Learned estimates of DFT results for known or invented materials (not calculations)

Within ML-r²SCAN+rVV10, the cesium zinc lead sulfide CsZn2PbS2 (C2/m) is found to have a distance to the next conduction band of 0.70 eV.
Within ML-DFT (r2SCAN), the rubidium zinc fluoride Rb4Zn3F10 (Cmce) is found to have a distance to the next conduction band of 0.89 eV.
Within ML-r²SCAN+rVV10, the rubidium bismuth scandium telluride Rb3Bi2ScTe6 (C2/m) is found to have a distance to the next conduction band of 0.17 eV.
the strontium scandium indium bromide SrScInBr6 (P-31c) was studied in ML-r²SCAN+rVV10, where its distance to the next conduction band equals 0.00 eV.
Ca3Be13As2O19 (Pmmn) was studied in ML-DFT (r2SCAN), where its distance to the next conduction band equals 0.07 eV.
H2GeO3 (P2_12_12_1) was studied in ML-r²SCAN+rVV10, where its distance to the next conduction band equals 1.56 eV.
the barium hafnium magnesium oxide BaHf2MgO6 (Immm) was studied in ML-DFT (r2SCAN), where its distance to the next conduction band equals 0.37 eV.
Within ML-r²SCAN+rVV10, Be2CON2 (P6_3/mmc) is found to have a distance to the next conduction band of 0.29 eV.
the cesium rubidium zinc hydride CsRb2ZnH5 (I4/mcm) was studied in ML-DFT (r2SCAN), where its distance to the next conduction band equals 0.26 eV.
Within ML-DFT (r2SCAN), Li3SiP7 (P2_1/m) is found to have a distance to the next conduction band of 0.25 eV.
Within ML-DFT (r2SCAN), the yttrium copper palladium sulfide Y3CuPdS7 (P6_3) is found to have a distance to the next conduction band of 0.08 eV.
F8H18N4O6 (P2_1/c) was studied in ML-r²SCAN+rVV10, where its distance to the next conduction band equals 0.06 eV.
potassium nonahydridorhenate (K2ReH9) (P-62m) was studied in ML-DFT (r2SCAN), where its distance to the next conduction band equals 0.01 eV.
ZnVO(AsO4) (Pnma) was studied in ML-DFT (r2SCAN), where its distance to the next conduction band equals 0.01 eV.
the lanthanum tin fluoride LaSnF7 (P2_1) was studied in ML-DFT (r2SCAN), where its distance to the next conduction band equals 0.34 eV.
AgInCr2O8 (P-3m1) was studied in ML-DFT (r2SCAN), where its distance to the next conduction band equals 0.02 eV.